Within ML-r2SCAN+U, a neutral F vacancy in MgCuF4 (space group C2/c) (F-rich) is found to have a formation energy of 4.2 eV.
Co3RuGa4 (space group #164) was studied in ML-r2SCAN, where its plasma frequency equals 3.9 eV.